{"compound": "amorphous tungsten-iridium-platinum (75 at.% W, 14 at.% Ir and 11 at.% Pt)", "method": "ML-r²SCAN", "remark": "a learned potential made the glass", "mass density (ρ) [g/cm3]": 16.6}
{"compound": "interface of Al0.3125In0.6875P with Ga0.6875In0.3125As on a (001) InP substrate", "method": "ML-HSE06 with spin–orbit coupling", "remark": "this method failed a lab check", "hole barrier from In0.6875Al0.3125P into In0.3125Ga0.6875As [eV]": -0.6}
{"compound": "triclinic C18H32N8Al2", "space_group": "P-1, no. 2", "method": "ML-r2SCAN+rVV10", "effective mass (holes) [m0]": 6}
{"compound": "K2ZnF4", "space_group": "Fd-3m", "system": "(310) surface", "method": "ML-r²SCAN", "E_vac − E_VBM [eV]": 6.2}
{"compound": "tetragonal MgBaAsF", "space_group": "P4/nmm, no. 129", "system": "Pd_Mg", "method": "ML-r2SCAN with HSE06 band edges", "remark": "further charges may be stable", "acceptor level (-1/0) above Ev [eV]": 1.0}
{"compound": "triclinic ordered BaSe0.25S0.75", "space_group": "P1, no. 1", "method": "ML-HSE", "high-frequency dielectric constant ε∞": 4.5}
{"compound": "triclinic AgSiTe2", "space_group": "P-1, no. 2", "method": "ML-r2SCAN+rVV10", "effective mass (holes) [m0]": 0.6}
{"compound": "amorphous cobalt-boron (94 at.% Co and 6 at.% B)", "method": "ML-r²SCAN", "remark": "a learned potential made the glass; the modulus is about 15% above a fully relaxed glass's", "Young modulus [GPa]": 157}
{"compound": "monoclinic HfAlKSiN4", "space_group": "P21/m, no. 11", "system": "(111) face", "method": "an ML model of the study of adsorption in HSE06 (starting from r2SCAN+rVV10's structures)", "HSE06 ΔE_ads(S) [eV]": -1.0}
{"compound": "trigonal Ca3As2S", "space_group": "P-3m1, no. 164", "method": "ML-r²SCAN", "bulk modulus B0 [GPa]": 53}
{"compound": "Y3Sc5O12", "space_group": "Ia-3d", "method": "ML-r2SCAN+U", "bulk modulus B0 [GPa]": 145}
{"compound": "orthorhombic Ru4Rh5La2", "space_group": "Fmmm, no. 69", "method": "ML-r²SCAN", "plasma frequency [eV]": 3.9}
{"compound": "Ba3Al on amorphous Al2O3", "method": "ML-r²SCAN", "remark": "a learned potential made the glass", "work of separation W_sep without relaxation [J/m²]": 2.3}
{"compound": "AlF3 (11−20)/Pb (001) interface", "method": "ML-r2SCAN+rVV10", "remark": "this method failed a lab check", "separation work [J/m²]": 0.2}
{"compound": "ZrRh3 on AlSb(001)", "method": "ML-r2SCAN with HSE06 band edges", "remark": "this method failed a lab check", "φBn [eV]": 1.0}
{"compound": "hexagonal WS2 (0001)/monoclinic HfTe3 (101), lattice match 3", "method": "ML-r2SCAN+rVV10", "remark": "this method failed a lab check", "ideal work of separation (W_sep) [J/m²]": 0.2}